Surrogate-model predictions

1. Nb5Si3(100) (I4/mcm) covered by V3Sn(100) (Pm-3n): ML-r2SCAN+rVV10 work of separation 4.25 J/m²
2. WSe2(0001) (P63/mmc) covered by RbF(100) (Fm-3m): ML-r2SCAN+rVV10 work of separation 0.26 J/m²
3. Ni3N(10-11) (P6322) covered by Au(100) (Fm-3m): ML-r2SCAN+rVV10 work of separation 3.45 J/m²
4. Pnma BaCeO3(001) on Fm-3m CaSe(100): ML-r2SCAN+rVV10 work of separation 0.79 J/m²
5. Pm-3m YZn(110) on P-6m2 InSe(0001): ML-r2SCAN+rVV10 (remark: this method failed a lab check: work of separation) work of separation 1.24 J/m²
6. BaO2H2(001) (P21/c) covered by BN(110) (F-43m): ML-r2SCAN+rVV10 work of separation 0.48 J/m²
7. NiAl(110) (Pm-3m) covered by Cr2AlC(10-10) (P63/mmc): ML-r2SCAN+rVV10 work of separation 2.4 J/m²
8. CaMg2As2(10-11) (P-3m1) covered by Ti2InN(0001) (P63/mmc): ML-r2SCAN+rVV10 (remark: this method failed a lab check: work of separation) work of separation 1.97 J/m²
9. Si3N4(10-10) (P63/m) covered by CoAl(110) (Pm-3m): ML-r2SCAN+rVV10 (remark: this method failed a lab check: work of separation) work of separation 2.62 J/m²
10. KCuO2(010) (Cmcm) covered by Nb5Se4(110) (I4/m): ML-r2SCAN+rVV10 (remark: this method failed a lab check: work of separation) work of separation 0.23 J/m²
11. Nb2GaC(0001) (P63/mmc) covered by Co(110) (Fm-3m): ML-r2SCAN+rVV10 work of separation 4.72 J/m²
12. MgB2(10-10) (P6/mmm) covered by RuO2(101) (P42/mnm): ML-r2SCAN+rVV10 work of separation 3.5 J/m²
13. Pm-3m YMg(110) on F-43m AlP(100): ML-r2SCAN+rVV10 (remark: this method failed a lab check: work of separation) work of separation 2.22 J/m²
14. Zr5Te4(110) (I4/m) covered by NbIr(110) (P4/mmm): ML-r2SCAN+rVV10 work of separation 2.27 J/m²
15. Pt(001) on LaPO4(010) (monazite structure): ML-r2SCAN+rVV10 (remark: this method failed a lab check: a work of adhesion's change between two substrates) work of separation 0.76 J/m²
16. Mo(110) on top of TiC(001): ML-r2SCAN+rVV10 (remark: this method has passed no lab check, and failed one on pairs that react) work of separation 3.9 J/m²